Machine-learning estimates, not calculations

compound & space group & system & method & pairing energy (> 0 is attractive) for neutral pair from neutral constituents [eV] \\
\hline
monoclinic indium gallium zinc oxide & P2/m & O–P defect pair (O_i–P_Ga), ordered arrangement of the alloy atoms & ML-HSE06 hybrid DFT & 2.32 \\